Machine-learning estimates, not calculations

We ran estimated r²SCAN+rVV10 on Pt(001) on NbO(110) (niobium monoxide structure) (remark: this method has passed no lab check, and failed one on pairs that react) and found that its W_sep is 3.91 J m⁻².
We ran estimated r²SCAN+rVV10 on P21/m MoTe2(001) on P63mc GaN(10-10) (remark: this method failed a lab check: work of separation) and found that its W_sep is 0.45 J m⁻².
We ran estimated r²SCAN+rVV10 on Pnma SrNbO3(010) on Pm-3m SrHg(100) and found that its W_sep is 2.04 J m⁻².
We ran estimated r²SCAN+rVV10 on V3Sb(111) (Pm-3n) deposited on Y2C(0001) (R-3m) and found that its W_sep is 2.49 J m⁻².
When Cu3Au(111) on a cubic perovskite-structured KTaO3(110) substrate is calculated with estimated r²SCAN+rVV10 (remark: this method failed a lab check: a work of adhesion's change between two substrates), the W_sep is 0.87 J m⁻².
We ran estimated r²SCAN+rVV10 on YSi(010) (Cmcm) deposited on As2S3(010) (P21/c) (remark: this method failed a lab check: work of separation) and found that its W_sep is 1.71 J m⁻².
We ran estimated r²SCAN+rVV10 on Sc3InN(110) (Pm-3m) deposited on AlTaO4(010) (Pbcn) (remark: this method failed a lab check: work of separation) and found that its W_sep is 1.99 J m⁻².
We ran estimated r²SCAN+rVV10 on NiMnSb(100) (F-43m) deposited on Ba3SnO(100) (Pm-3m) and found that its W_sep is 1.93 J m⁻².
We ran estimated r²SCAN+rVV10 on Ti8C5(01-12) (R-3m) deposited on CaSe(100) (Fm-3m) (remark: this method failed a lab check: work of separation) and found that its W_sep is 0.97 J m⁻².
When Fd-3m LuIr2(111) on P3112 V6C5(0001) is calculated with estimated r²SCAN+rVV10, the W_sep is 5.41 J m⁻².
We ran estimated r²SCAN+rVV10 on Nb3Au(100) (Pm-3n) deposited on ZrSi2(021) (Cmcm) and found that its W_sep is 3.49 J m⁻².
We ran estimated r²SCAN+rVV10 on TaIr3(100) (Pm-3m) deposited on Sc5Si3(10-10) (P63/mcm) and found that its W_sep is 5.2 J m⁻².
When TaO2(101) (P42/mnm) deposited on YTaO4(001) (P2/c) is calculated with estimated r²SCAN+rVV10 (remark: this method failed a lab check: work of separation), the W_sep is 2.58 J m⁻².
We ran estimated r²SCAN+rVV10 on BiGaO3(100) (Pcca) deposited on K2PdCl4(001) (P4/mmm) and found that its W_sep is 0.39 J m⁻².
We ran estimated r²SCAN+rVV10 on PdGa(110) (P213) deposited on KAlF4(001) (P4/mbm) (remark: this method failed a lab check: work of separation) and found that its W_sep is 0.22 J m⁻².
We ran estimated r²SCAN+rVV10 on ZrRh3(110) (Pm-3m) deposited on ScAs(100) (Fm-3m) and found that its W_sep is 2.95 J m⁻².
We ran estimated r²SCAN+rVV10 on Au(111) on a Sc-terminated aluminium diboride-structured ScB2(11−21) substrate (remark: this method has passed no lab check, and failed one on pairs that react) and found that its W_sep is 2.71 J m⁻².
When ZrRu(100) (Pm-3m) deposited on YMg(100) (Pm-3m) is calculated with estimated r²SCAN+rVV10, the W_sep is 3.77 J m⁻².
We ran estimated r²SCAN+rVV10 on V3Ge(100) (Pm-3n) deposited on HfTe2(0001) (P-3m1) and found that its W_sep is 1.45 J m⁻².
When TaGe2(10-10) (P6222) deposited on CaS(100) (Fm-3m) is calculated with estimated r²SCAN+rVV10 (remark: this method failed a lab check: work of separation), the W_sep is 1.27 J m⁻².
We ran estimated r²SCAN+rVV10 on Ni(110) (Fm-3m) deposited on ZnAs(100) (Pbca) (remark: this method failed a lab check: work of separation) and found that its W_sep is 2.9 J m⁻².
We ran estimated r²SCAN+rVV10 on ThN(111) (Fm-3m) deposited on YGa2(0001) (P6/mmm) and found that its W_sep is 2.93 J m⁻².
When Cmcm FeAl6(111) on Pm-3m ZrRu(100) is calculated with estimated r²SCAN+rVV10, the W_sep is 4.88 J m⁻².
We ran estimated r²SCAN+rVV10 on Al2O3(100) (C2/m) deposited on SrHfO3(010) (Pnma) and found that its W_sep is 2.14 J m⁻².
We ran estimated r²SCAN+rVV10 on TiN(100) (Fm-3m) deposited on Ca2ZnN2(001) (I4/mmm) (remark: this method failed a lab check: work of separation) and found that its W_sep is 0.79 J m⁻².
We ran estimated r²SCAN+rVV10 on Co(0001) on a V-terminated A15-structured V3Si(111) substrate (remark: this method has passed no lab check, and failed one on pairs that react) and found that its W_sep is 4.38 J m⁻².
We ran estimated r²SCAN+rVV10 on TaN(10-11) (P-6m2) deposited on HoTe(100) (Fm-3m) and found that its W_sep is 2.25 J m⁻².
When Ti2N(110) (P42/mnm) deposited on BaAu2O4(112) (I41/a) is calculated with estimated r²SCAN+rVV10 (remark: this method failed a lab check: work of separation), the W_sep is 7.36 J m⁻².
We ran estimated r²SCAN+rVV10 on Zr(0001) on a ruthenium diboride-structured RuB2(110) substrate (remark: this method has passed no lab check, and failed one on pairs that react) and found that its W_sep is 5.11 J m⁻².
When YSi2(10-10) (P6/mmm) deposited on Bi2SiO5(100) (Cmc21) is calculated with estimated r²SCAN+rVV10 (remark: this method failed a lab check: work of separation), the W_sep is 1.86 J m⁻².
We ran estimated r²SCAN+rVV10 on Pt(111) on a Ti-terminated 211 MAX-structured Ti2GaC(0001) substrate (remark: this method has passed no lab check, and failed one on pairs that react) and found that its W_sep is 6.13 J m⁻².
We ran estimated r²SCAN+rVV10 on AlP(110) (F-43m) deposited on YScO3(100) (Pnma) and found that its W_sep is 1.99 J m⁻².